## trigonal ordered Hg$_{0.25}$Zn$_{0.75}$Cl$_{2}$ in P$\bar{3}$m1, #164
ML-r²SCAN+rVV10 shifted to the HSE06 gap results
direct optical absorption onset E$_{onset}$ at 1 μm⁻¹: 4.33 eV

## monoclinic Y$_{2}$ScRu$_{2}$ in C2/c, #15
ML-r2SCAN meta-GGA results
Debye sound velocity v$_{D}$: 2.39 km s⁻¹

## orthorhombic K$_{2}$AsO$_{3}$F in Pnma, #62
ML-r2SCAN meta-GGA results
birefringence δ: 0.028

## triclinic C$_{4}$H$_{6}$N$_{2}$O$_{7}$SeSr in P$\bar{1}$, #2
ML-r²SCAN+rVV10 results
atomisation energy per atom: 4.69 eV per atom

## triclinic SrBi$_{6}$O$_{4}$(PO$_{4}$)$_{4}$ in P$\bar{1}$, #2, Gd$_{\mathrm{Sr}}$, growth conditions giving the lowest defect formation energy
ML-r²SCAN with HSE06 band edges results
remark: further charges may be stable
formation energy in the +1 charge state with the Fermi level at the valence band maximum: -3.18 eV

## trigonal LaMgO$_{3}$ in P3m1, #156, T/K = 300
ML-r2SCAN meta-GGA results
lattice thermal conductivity κ$_{L}$ for 100 nm grains: 2.96 W m⁻¹ K⁻¹

## CaFe2O4-type SrY$_{2}$O$_{4}$(001)/cubic BaS(100)
ML-r²SCAN+rVV10 results
interfacial dipole energy: 0.37 eV

## rhombohedral ordered Mg$_{0.2}$Cd$_{0.8}$Se in R3m, #160, Se$_{\mathrm{i}}$, growth conditions giving the lowest defect formation energy
ML-r²SCAN+rVV10 with HSE06 band edges results
remark: further charges may be stable
formation energy in the -1 charge state with the Fermi level at the valence band maximum: 3.78 eV

## orthorhombic TaLaMoGa$_{6}$ in Amm2, #38
ML-r2SCAN meta-GGA results
atomisation energy per atom: 4.20 eV per atom

## rhombohedral YHBr$_{2}$ in R3m, #160
ML-r²SCAN+rVV10 shifted to the HSE06 gap results
optical anisotropy Δn (589 nm): 0.078

## V12Mo9IrRh2 in P4/mmm
ML-r2SCAN meta-GGA results
Curie–Weiss temperature: 99 K

## Os(0001) on MgF2(100) (rutile structure)
ML-r²SCAN+rVV10 results
remark: this method failed a lab check
metal–substrate work of adhesion W$_{a}$ (not exceeding 2σ_metal): 0.460 J/m2

## monoclinic CsZr$_{2}$InBr$_{6}$ in C2/c, #15
ML-r²SCAN+U+rVV10 shifted to the HSE06 gap results
direct-transition absorption coefficient α(589 nm): 1.7 per μm

## orthorhombic Y$_{3}$As$_{2}$Te in Pmm2, #25
ML-r²SCAN+rVV10 results
volume-normalised absorption cross-section of a small spherical particle in water over 700–1350 nm: 12.3 μm²/μm³

## Be4CrFeCo2 in Pmm2
ML-r2SCAN meta-GGA results
current spin polarization: 22 %

## monoclinic Sr$_{4}$Ta$_{2}$MnSn$_{3}$Ge$_{6}$ in P2/m, #10
ML-r2SCAN meta-GGA results
Curie–Weiss temperature: -79 K

## Y6Ac2O10NF in Pm
ML-r2SCAN meta-GGA results
atomisation energy per atom: 6.91 eV per atom

## ScNb3Ga2N2 in P3m1
ML-r2SCAN meta-GGA results
lowest principal unscreened plasma frequency: 1.98 eV

## monoclinic Pt$_{7}$Mo in C2/m, #12
ML-r2SCAN meta-GGA results
interband imaginary permittivity ε″ at 1.25 eV: 65

## orthorhombic SrZn$_{4}$P$_{2}$ in Cmmm, #65
ML-r2SCAN meta-GGA results
L*: 72.9

## tetragonal mercury(I) tungstate in I$\bar{4}$, #82
ML-r²SCAN+rVV10 and r²SCAN results
polaron mass for electrons: 1.20 m₀

## hexagonal SrAg$_{6}$Cu$_{4}$ in P$\bar{6}$m2, #187
ML-r2SCAN meta-GGA results
interband imaginary permittivity ε″ at 1.5 eV: 12.7

## orthorhombic Tb$_{4}$HgS$_{2}$ in Cmcm, #63
ML-r2SCAN meta-GGA results
vibrational Helmholtz free energy at 600 K: -197 meV per atom

## monoclinic CeSeO$_{5}$ in C2/c, #15
ML-r²SCAN shifted to the HSE06 gap results
index of refraction n for 589 nm light: 1.98